Estimates, from a fitted model

Columns: ML-estimated enthalpy of formation ΔH_f [eV/atom]; ML-estimated thermal conductivity κ [W m⁻¹ K⁻¹]; ML-estimated hardness [GPa]
Pt0.04Ni0.96S0.89 is -0.49, 12.6, 1.98
YbGa12 is -0.20, 22.8, 3.42
CsErH4 is -0.49, 2.11, 1.98
NaAs3 is -0.19, 1.69, 1.70
Cu3SbTe4 is -0.12, 6.0, 1.87
NbAsO4 [I41md] is -2.2, 1.84, 5.1
Rb2TlCl5 is -1.6, 0.69, 0.54
Sb4Rh5 is -0.51, 7.1, 5.8